These calculated values have been blurred a little, so none is exact

Crystal  Space group  System  Functional  Remark  Result
monoclinic HfO2  -  substitutional Sn on the Hf site next to F substituting for O  approximate HSE06  -  Fermi-level-dependent binding energy at the conduction band's bottom 0.98 eV
wurtzite GaN  P63mc  complex of substitutional calcium on the gallium sublattice and a V_Ga vacancy  approximate HSE06  the host may rearrange around Ca_Ga–v_Ga(-1); Ca_Ga–v_Ga can rearrange into a lower defect  binding energy of the complex formed via Ca_Ga(-1) + v_Ga(0) → Ca_Ga–v_Ga(-1) 0.77 eV
α-Al2O3  R-3c  Ca on the Al site  approximate HSE06  -  (+1/0) level measured from the valence band maximum 0.69 eV
4H-SiC  P63mc  first-neighbour pair formed by substitutional Be on the Si site and the O_i defect  approximate HSE06  Be_Si–O_i can rearrange into a lower defect  binding energy (positive if they attract) (Be_Si(-1) + O_i(+1) → Be_Si–O_i(0)) 2.98 eV
beta-Ga2O3  C2/m  Al atom occupying a Ga site paired with an extra, interstitial O atom  approximate HSE06  -  +1/0 thermodynamic level below the CBM 2.77 eV
MgO  Fm-3m  migration of interstitial Sn, rock-salt, charge +2  approximate r2SCAN  -  long-range migration barrier (in all three dimensions) 1.56 eV
monoclinic ZrO2  -  Ca on Zr's site next to Y on Zr's site  approximate HSE06  the host may rearrange around Ca_Zr–Y_Zr(0); the host may rearrange around Ca_Zr(0)  neutral complex dissociation energy 1.21 eV
silicon  -  S on Si's site next to Zn on Si's site  approximate HSE06  -  equilibrium binding energy at mid-gap 2.48 eV
anatase TiO2  -  Sb interstitial [+5]  approximate r2SCAN  In r2SCAN a form with the displaced host atom further from the guest, or the host further rearranged, lies up to 0.4 eV below the lowest compact form  rate-limiting migration barrier (in all three dimensions) 2.28 eV
hafnon (HfSiO4)  -  P_Si-V_Si complex  approximate HSE06  P_Si–v_Si(-3) may not be converged; P_Si–v_Si can rearrange into a lower defect; v_Si(-4) may not be converged; v_Si can rearrange into a lower defect  binding energy (positive if they attract) (Fermi level at mid-gap) 1.2 eV
bixbyite Y2O3  -  single Ge atom replacing Y next to Si occupying one Y site  approximate HSE06  -  complex binding energy, Ge_Y(-1) + Si_Y(+1) → Ge_Y–Si_Y(0) 1.67 eV
2H-AlN  -  single Si atom replacing Al with Ti occupying one Al site as its nearest neighbour  approximate HSE06  -  (0/-1) level measured from the valence band maximum 5.2 eV